Crystal  Space group  Method  Result
tetragonal Y₂InIr₄Al₃  P4̄m2  ML-r2SCAN meta-GGA  interband ε2 at 0.75 eV 38.9
orthorhombic Sr₅Ti₄MoO₁₅  Cmmm  ML-r²SCAN+U  magnetization M 0.001 μB/atom